Output of a DFT surrogate

Formula & Theory & Remark & Hole barrier from the first layer into the second layer [eV] \\
\hline
junction between LaScO₃ and PbTiO₃ on a (001) SrZrO₃ substrate & an ML model of a dielectric-dependent hybrid with spin–orbit coupling & this method failed a lab check & -1.1 \\
junction between β-Ga₁.₂₅Al₀.₇₅O₃ and β-AlGaO₃ on a (010) β-In₀.₅Ga₁.₅O₃ substrate & an ML model of a dielectric-dependent hybrid with spin–orbit coupling & this method failed a lab check & 0.0 \\
junction between KNb₀.₅Ta₀.₅O₃ and PbTiO₃ on a (001) SrTiO₃ substrate & an ML model of a dielectric-dependent hybrid with spin–orbit coupling & this method failed a lab check & -1.2 \\
PbHf0.75Ti0.25O3/LaGaO3 on LaAl0.25Sc0.75O3(001) & an ML model of a dielectric-dependent hybrid with spin–orbit coupling & this method failed a lab check & 1.0 \\
Sr0.5Pb0.5Zr0.75Ti0.25O3/PbHf0.25Ti0.75O3 on SrTiO3(001) & an ML model of a dielectric-dependent hybrid with spin–orbit coupling & this method failed a lab check & 0.0 \\
junction between CaSnO₃ and CaGe₀.₂₅Hf₀.₇₅O₃ on a (001) SrTiO₃ substrate & an ML model of a dielectric-dependent hybrid with spin–orbit coupling & this method failed a lab check & -0.4 \\
Ba0.5Pb0.5TiO3/YSc0.25In0.75O3 on BaZrO3(001) & an ML model of a dielectric-dependent hybrid with spin–orbit coupling & this method failed a lab check & 0.8 \\
junction between SrTi₀.₇₅Sn₀.₂₅O₃ and Sr₀.₅Ba₀.₅TiO₃ on a (001) KTaO₃ substrate & an ML model of a dielectric-dependent hybrid with spin–orbit coupling & this method failed a lab check & -0.3 \\
junction between β-Al₀.₅In₀.₂₅Ga₁.₂₅O₃ and β-Ga₁.₂₅Al₀.₇₅O₃ on a (2̄01) β-Al₀.₂₅Ga₁.₇₅O₃ substrate & an ML model of a dielectric-dependent hybrid with spin–orbit coupling & this method failed a lab check & 0.3 \\
junction between CaSnO₃ and Ba₀.₅Ca₀.₅Zr₀.₂₅Hf₀.₇₅O₃ on a (001) LSAT substrate & an ML model of a dielectric-dependent hybrid with spin–orbit coupling & this method failed a lab check & -0.4 \\
junction between BaTiO₃ and YLu₀.₅Sc₀.₅O₃ on a (001) SrTiO₃ substrate & an ML model of a dielectric-dependent hybrid with spin–orbit coupling & this method failed a lab check & -0.1 \\
KTaO3/La0.5Bi0.5ScO3 on Sr0.5Pb0.5SnO3(001) & an ML model of a dielectric-dependent hybrid with spin–orbit coupling & this method failed a lab check & -0.7 \\
junction between YLu₀.₇₅Al₀.₂₅O₃ and LaSc₀.₇₅Ga₀.₂₅O₃ on a (001) SrTiO₃ substrate & an ML model of a dielectric-dependent hybrid with spin–orbit coupling & this method failed a lab check & 0.4 \\
junction between β-Ga₁.₅Al₀.₅O₃ and β-Ga₁.₅In₀.₅O₃ on a (010) β-Ga₂O₃ substrate & an ML model of a dielectric-dependent hybrid with spin–orbit coupling & this method failed a lab check & 0.0 \\
junction between SrSn₀.₅Hf₀.₅O₃ and Pb₀.₅Ca₀.₅SnO₃ on a (001) Ba₀.₅Pb₀.₅Zr₀.₅Ti₀.₅O₃ substrate & an ML model of a dielectric-dependent hybrid with spin–orbit coupling & this method failed a lab check & -1.2 \\
junction between Bi₀.₅La₀.₅ScO₃ and Na₀.₅K₀.₅NbO₃ on a (001) SrTiO₃ substrate & an ML model of a dielectric-dependent hybrid with spin–orbit coupling & this method failed a lab check & 1.0 \\